Surrogate-model predictions for materials that may not exist (not simulated directly).

Calculations on the interface between Cr(110) and PbO(001) with ML-r2SCAN+rVV10 (remark: this method failed a lab check) yield a work of separation (WoS) of 0.95 J m⁻².
With ML-r2SCAN+rVV10, we obtain for the interface between Cu$_{3}$Au(111) and B-terminated ZrB$_{2}$(0001) (remark: this method failed a lab check) a work of separation (WoS) of 3.71 J m⁻².
With ML-r2SCAN+rVV10, we obtain for the interface between Li(110) and Sn-terminated SrSnO$_{3}$(010) (remark: this method failed a lab check) a work of separation (WoS) of 2.85 J m⁻².
Calculations on the interface between Sb(0001) and polar orthorhombic hafnia-structured ZrO$_{2}$(210) with ML-r2SCAN+rVV10 (remark: this method failed a lab check) yield a work of separation (WoS) of 0.47 J m⁻².
With ML-r2SCAN+rVV10, we obtain for the interface between Pb(111) and C-terminated WC(0001) (remark: this method failed a lab check) a work of separation (WoS) of 2.27 J m⁻².
With ML-r2SCAN+rVV10, we obtain for the interface between Re(0001) and Ta-terminated TaB$_{2}$(0001) (remark: this method failed a lab check) a work of separation (WoS) of 5.94 J m⁻².
With ML-r2SCAN+rVV10, we obtain for the interface between Ni(001) and NaTaO$_{3}$(120) (remark: this method failed a lab check) a work of separation (WoS) of 1.28 J m⁻².
Calculations on the interface between CuAu(101) and MgF$_{2}$(101) with ML-r2SCAN+rVV10 (remark: this method failed a lab check) yield a work of separation (WoS) of 0.48 J m⁻².
With ML-r2SCAN+rVV10, we obtain for the interface between Au(111) and Si-terminated CoSi(111) (remark: this method failed a lab check) a work of separation (WoS) of 2.52 J m⁻².
With ML-r2SCAN+rVV10, we obtain for the interface between CuAu(101) and Sr-terminated SrZrO$_{3}$(101) (remark: this method failed a lab check) a work of separation (WoS) of 0.97 J m⁻².
Calculations on the interface between Pd(111) and Nb$_{2}$O$_{5}$(110) with ML-r2SCAN+rVV10 (remark: this method failed a lab check) yield a work of separation (WoS) of 1.14 J m⁻².
With ML-r2SCAN+rVV10, we obtain for the interface between Co(0001) and Ni$_{2}$Si(101) (remark: this method failed a lab check) a work of separation (WoS) of 4.11 J m⁻².
With ML-r2SCAN+rVV10, we obtain for the interface between Ir(001) and LaInO$_{3}$(100) (remark: this method failed a lab check) a work of separation (WoS) of 2.29 J m⁻².
Calculations on the interface between RuAl(110) and TaN-terminated Ta$_{2}$N(10$\bar{1}$1) with ML-r2SCAN+rVV10 (remark: this method failed a lab check) yield a work of separation (WoS) of 3.33 J m⁻².
With ML-r2SCAN+rVV10, we obtain for the interface between La(111) and LaAlO$_{3}$(10$\bar{1}$0) (remark: this method failed a lab check) a work of separation (WoS) of 1.55 J m⁻².
Calculations on the interface between Au(001) and C-terminated W$_{2}$C(110) with ML-r2SCAN+rVV10 (remark: this method failed a lab check) yield a work of separation (WoS) of 2.36 J m⁻².